{"formula": "MgTeO4", "sg": "P2/c", "xc": "ML-DFT (r2SCAN)", "estimated energy band gap [eV]": 2.58}
{"formula": "PaFe4B", "sg": "P21212", "xc": "ML-DFT (r2SCAN)", "estimated energy band gap [eV]": 0.00}